Estimated by a model fitted to DFT

Crystal & Case & Method & Result \\
\hline
monoclinic ZrO2 & C on Zr's site next to Nb on Zr's site & ML-predicted HSE06 & binding energy (positive if they attract) (C_Zr(+1) + Nb_Zr(+1) → C_Zr–Nb_Zr(+2)) 0.3 eV \\
litharge-type SnO & Fe on Sn's site next to interstitial N & ML-estimated HSE06 & binding energy (positive if they attract) (Fermi level at the valence band's top) 0.23 eV \\